At the ML-r²SCAN+rVV10 level, titanium disilicide (111) (C49 type) with a nickel(001) overlayer (remark: this method failed a lab check) shows an ideal work of separation (W_sep) of 4.26 J/m^2.

According to ML-r²SCAN+rVV10, gallium oxide (01−12) (corundum type) with an osmium(0001) overlayer (remark: this method failed a lab check) has an ideal work of separation (W_sep) of 1.99 J/m^2.

At the ML-r²SCAN+rVV10 level, fluorite-type barium fluoride (110) with a CuPd(110) overlayer (remark: this method failed a lab check) shows an ideal work of separation (W_sep) of 0.50 J/m^2.

According to ML-r²SCAN+rVV10, bixbyite-type scandium oxide (110) with a molybdenum(110) overlayer (remark: this method failed a lab check) has an ideal work of separation (W_sep) of 1.63 J/m^2.

At the ML-r²SCAN+rVV10 level, TiSi-terminated Mn5Si3-type pentatitanium trisilicide (10−11) with a lanthanum(001) overlayer (remark: this method failed a lab check) shows an ideal work of separation (W_sep) of 2.55 J/m^2.

According to ML-r²SCAN+rVV10, Sr-terminated cubic perovskite-type strontium molybdate(IV) (001) with an aluminum(001) overlayer (remark: this method failed a lab check) has an ideal work of separation (W_sep) of 1.23 J/m^2.

According to ML-r²SCAN+rVV10, FeB-type titanium monosilicide (110) with a nickel monoaluminide (110) overlayer (remark: this method failed a lab check) has an ideal work of separation (W_sep) of 2.67 J/m^2.

According to ML-r²SCAN+rVV10, Sn-terminated 211 MAX-type zirconium tin carbide (0001) with a rhodium(001) overlayer (remark: this method failed a lab check) has an ideal work of separation (W_sep) of 4.35 J/m^2.

According to ML-r²SCAN+rVV10, Mn5Si3-type pentatitanium trisilicide (10−10) with a copper(001) overlayer (remark: this method failed a lab check) has an ideal work of separation (W_sep) of 3.50 J/m^2.

At the ML-r²SCAN+rVV10 level, Bi(0001) on Sr-ended SrHfO3(101) (orthorhombic perovskite structure) (remark: this method failed a lab check) shows an ideal work of separation (W_sep) of 0.38 J/m^2.

According to ML-r²SCAN+rVV10, B-terminated aluminium diboride-type zirconium diboride (0001) with a rhodium(111) overlayer (remark: this method failed a lab check) has an ideal work of separation (W_sep) of 5.37 J/m^2.

At the ML-r²SCAN+rVV10 level, zirconia(111) (baddeleyite type) with a molybdenum(110) overlayer (remark: this method failed a lab check) shows an ideal work of separation (W_sep) of 1.86 J/m^2.

According to ML-r²SCAN+rVV10, Re-terminated rhenium diboride-type rhenium diboride (0001) with a palladium(111) overlayer (remark: this method failed a lab check) has an ideal work of separation (W_sep) of 5.00 J/m^2.

According to ML-r²SCAN+rVV10, Cd(0001) on BeAl2O4(101) (olivine structure) (remark: this method failed a lab check) has an ideal work of separation (W_sep) of 0.67 J/m^2.

According to ML-r²SCAN+rVV10, B-type pentoxide-type tantalum pentoxide (110) with an AgMg(110) overlayer (remark: this method failed a lab check) has an ideal work of separation (W_sep) of 1.22 J/m^2.

At the ML-r²SCAN+rVV10 level, molybdenum disilicide-type molybdenum disilicide (110) with a vanadium(110) overlayer (remark: this method failed a lab check) shows an ideal work of separation (W_sep) of 4.99 J/m^2.

At the ML-r²SCAN+rVV10 level, Bi(0001) on MoB2(10−14) (rhombohedral MoB2 structure) (remark: this method failed a lab check) shows an ideal work of separation (W_sep) of 1.16 J/m^2.

According to ML-r²SCAN+rVV10, CoAl(110) on ZrO2(100) (polar orthorhombic hafnia structure) (remark: this method failed a lab check) has an ideal work of separation (W_sep) of 1.58 J/m^2.

At the ML-r²SCAN+rVV10 level, anti-rutile-type dititanium nitride (110) with a rhenium(0001) overlayer (remark: this method failed a lab check) shows an ideal work of separation (W_sep) of 3.88 J/m^2.

At the ML-r²SCAN+rVV10 level, Sb(0001) on Hf-ended HfB2(0001) (aluminium diboride structure) (remark: this method failed a lab check) shows an ideal work of separation (W_sep) of 1.97 J/m^2.

According to ML-r²SCAN+rVV10, rock salt-type hafnium nitride (110) with a ruthenium aluminide (110) overlayer (remark: this method failed a lab check) has an ideal work of separation (W_sep) of 3.77 J/m^2.

According to ML-r²SCAN+rVV10, Pt3Sn(111) on TiO2(001) (anatase structure) (remark: this method failed a lab check) has an ideal work of separation (W_sep) of 0.98 J/m^2.

According to ML-r²SCAN+rVV10, Zr(0001) on BeO(11−20) (wurtzite structure) (remark: this method failed a lab check) has an ideal work of separation (W_sep) of 1.27 J/m^2.

At the ML-r²SCAN+rVV10 level, silicon carbide (110) (zinc blende type) with a tin(100) overlayer (remark: this method failed a lab check) shows an ideal work of separation (W_sep) of 1.77 J/m^2.